Estimates, from a fitted model

For each compound: ML-estimated T_m [K]; ML-estimated hardness [GPa]; ML-estimated highest phonon frequency [THz]; ML-estimated thermal conductivity [W/(m K)]
CuMg: 1000 1.36 7.7 195
Sr2La2ZrIn4S13: 1400 2.73 11 0.69
Mo10O29: 1100 5.3 30 6.9
Ta2Ag: 2100 3.62 5.7 27.2
Cs2LiN: 640 1.14 19 1.12
SbHO2: 680 2.34 59 2.35
ScTeBr: 1400 1.56 7.9 2.66
GeCl3: 260 0.64 12 1.34
MnC6: 1800 23.9 43 42.7
Sr2CeTa2N6: 2000 10.9 25 2.89
PrNaCs6O5: 990 1.63 13 0.59
HfAs2 (P63/mmc): 1800 5.5 7.4 4.80
PdAgF3: 920 1.52 14 1.98
Ag4EuP2: 1100 2.34 8.2 10.5
Ni3Cr: 1600 1.97 8.3 33.8
K3TbI6: 900 0.469 4.9 0.60
SbTe: 850 0.75 4.8 1.05
Y3Gd2Cs3Se2O7: 1900 3.96 18 1.46
SbBr4F: 330 0.78 14 0.78
PbCa (Pm-3m): 1300 0.71 4.3 36.1
CrO: 2300 8.6 13 15.2
Ni9Sn2Te9: 1100 3.07 7.3 14.7
AgAsO2: 810 1.63 22 1.17
K3NdF6: 1300 1.12 13 1.78
TaCu: 1700 3.75 6.1 40.5
Co5Ge3: 1300 6.7 9.8 8.4
Fe2In: 1300 3.41 7.5 17.7
HfNiCu: 1500 5.5 7.1 20.8
HfCs2Br6: 1100 0.67 6.5 0.54
Ge2BiAuBr4Cl6: 460 0.99 12 0.410
LaRb2Br5: 910 0.486 4.8 0.60
Sr3Ta2O8: 2100 5.4 27 1.96